Ba3Mg8V(PO4)8 [P-1]; ML-PBE0; predicted band gap Eg: 4.41 eV
In3VO7 [No. 36]; ML-HSE06 hybrid DFT; predicted band gap Eg: 3.41 eV
K2Li12Te7 [No. 147]; ML-HSE06 hybrid DFT; predicted band gap Eg: 3.14 eV
SrCa2AsCl3 [P4/mmm]; ML-HSE06 hybrid DFT; predicted band gap Eg: 2.37 eV
Ti2In2Ga4O13 [No. 63]; ML-HSE06 hybrid DFT; predicted band gap Eg: 4.22 eV
AcMg3Bi3 [No. 148]; ML-HSE06 hybrid DFT; predicted band gap Eg: 1.13 eV
V4N [No. 151]; ML-HSE06 hybrid DFT; predicted band gap Eg: 0.00 eV
Li3PdH6 [Pnma]; ML-HSE06 hybrid DFT; predicted band gap Eg: 0.00 eV
BaMg2As2 [No. 139]; ML-GW (G₀W₀@HSE06); predicted band gap Eg: 1.74 eV
Cs2Sc2Nb7Bi2S13 [I4/mmm]; ML-HSE06 hybrid DFT; predicted band gap Eg: 0.00 eV
Mg2Au2Pd [No. 15]; ML-HSE06 hybrid DFT; predicted band gap Eg: 0.00 eV
ordered Cd0.75Zn0.25Te [No. 121]; ML-DD-r2SCANH with spin-orbit coupling; predicted band gap Eg: 1.72 eV
CrAg3Sb2Se6 [No. 188]; ML-evGW0; predicted band gap Eg: 0.59 eV
CaCr3(BO3)4 [No. 155]; ML-HSE06 hybrid DFT; predicted band gap Eg: 0.00 eV
Zn12TiGe5O24 [No. 1]; ML-HSE06 hybrid DFT; predicted band gap Eg: 3.95 eV
Rb2SnAs2 [No. 72]; ML-HSE06 hybrid DFT; predicted band gap Eg: 1.62 eV